Estimates for ideal, clean interfaces

According to ML-r2SCAN+rVV10, P63/mmc CrSb(10-10) on R-3m Cs2O(0001) (remark: this method failed a lab check: work of separation) has a W_sep of 0.47 J m⁻². At the ML-r2SCAN+rVV10 level, cubic TbHg(100) deposited on chalcopyrite MgGeP2(001) (remark: this method failed a lab check: work of separation) shows a W_sep of 2.94 J m⁻². At the ML-r2SCAN+rVV10 level, cubic LuPd(111) deposited on hexagonal Tm(0001) shows a W_sep of 2.9 J m⁻². According to ML-r2SCAN+rVV10, Pbcn FeAl3Si2(100) on R-3 Ba2BiSbO6(01-12) (remark: this method failed a lab check: work of separation) has a W_sep of 1.15 J m⁻². At the ML-r2SCAN+rVV10 level, oP10-CrB4(001) deposited on rhombohedral CaCN2(01-12) (remark: this method failed a lab check: work of separation) shows a W_sep of 1.24 J m⁻². According to ML-r2SCAN+rVV10, orthorhombic Cu3Ge(001) deposited on orthorhombic RuB2(110) has a W_sep of 2.85 J m⁻². According to ML-r2SCAN+rVV10, hexagonal AuSn(10-11) deposited on tetragonal Hf2Ge(101) has a W_sep of 2.65 J m⁻². According to ML-r2SCAN+rVV10, α-Ti3SiC2(10-12) deposited on MoSi2-type TaNi2(001) has a W_sep of 4.38 J m⁻². According to ML-r2SCAN+rVV10, Pcca BiGaO3(001) on Pbca HfO2(010) has a W_sep of 2.17 J m⁻². At the ML-r2SCAN+rVV10 level, P63/mmc Ti3AlC2(0001) on P6/mmm ScB2(11-20) shows a W_sep of 4.13 J m⁻². According to ML-r2SCAN+rVV10, the Ga(010)–TaN(10−10) (tungsten carbide type) interface (remark: this method has passed no lab check, and failed one on pairs that react) has a W_sep of 1.39 J m⁻². According to ML-r2SCAN+rVV10, fluorite-type NiSi2(111) deposited on monoclinic BiVO4(110) (remark: this method failed a lab check: work of separation) has a W_sep of 1.41 J m⁻².